Estimates, from a fitted model

Columns: ML-estimated formation enthalpy [eV/atom]; ML-estimated total thermal conductivity [W/(cm K)]; ML-estimated melting point [K]; ML-estimated bulk modulus B [GPa]
MnTe3WSe3O16 = -1.3 0.013 920 48
SmNaF4 = -4.0 0.039 1200 70
Bi4Mg = -0.11 0.09 550 39
Co2Ba = 0.14 0.08 1100 55
AlCo3 = -0.25 0.46 1500 170
tetragonal Sn0.2Ga0.8S2 (space group P4_2/mnm, tetragonal) = -0.72 0.024 1100 30
ZrTeO5 = -2.2 0.073 1700 150
Ba5P3H = -1.1 0.010 1400 32
cubic Ge0.8As0.2 (space group Fd-3m, cubic) = 0.02 0.055 780 59
PtMn2O4 = -1.5 0.047 1700 160
Sr2AsH = -1.0 0.025 1400 34
Pd6.3P0.7Al = -0.52 0.29 1500 180
monoclinic Cu2Ge (space group P2_1/c, monoclinic) = -0.03 0.54 940 120
ZrSiPb3C3 = 0.19 0.12 1200 80
Tb2CdO5 = -2.9 0.032 1900 150
Ba6Si4Te2P9 = -1.0 0.014 1600 46